Surrogate-model predictions

We ran ML-estimated hybrid DFT (HSE06) on N on O's site next to Re on Hf's site in HfSiO4 (I41/amd) (remark: shallow levels aren't counted) and found that its E(2-/-) - E_VBM is 5.77 eV.
When an As_C-Beᵢ pair in C (Fd-3m, cubic) is calculated with estimated hybrid DFT (HSE06), the pair binding energy for neutral defects (positive means attraction) is 0.92 eV.
We ran ML-predicted hybrid DFT (HSE06) on a Lu_Hf-Lu_Hf pair in HfO₂ (Pca2₁, orthorhombic) and found that its pair binding energy for Lu_Hf× + Lu_Hf× -> (Lu_Hf–Lu_Hf)× (positive means attraction) is 0.73 eV.
When diffusion of Ir-site Fe via Ir vacancies in fcc Ir (Fm-3m, cubic) is calculated with surrogate DFT (r2SCAN), the migration barrier is 2.42 eV.